Q: What does ML-DFT-r2SCAN give for monoclinic Al₁₄Zn₄MoC₃ in C2/m?
A: The d ln μ/d ln V of the magnetic moment μ is 3.36.

Task: estimate the ML-DFT-r2SCAN result for tetragonal V₂Ga₂₈Pd₆Ru₃₅Rh₈ in I4/mmm.
Answer: d ln μ/d ln V of the magnetic moment μ 6.10

Q: What does ML-DFT-r2SCAN give for orthorhombic La₂NiPdSi₄ in Amm2?
A: The d ln μ/d ln V of the magnetic moment μ is 2.72.

Task: estimate the ML-DFT-r2SCAN result for cubic GdTl in Pm3̄m.
Answer: d ln μ/d ln V of the magnetic moment μ 0.02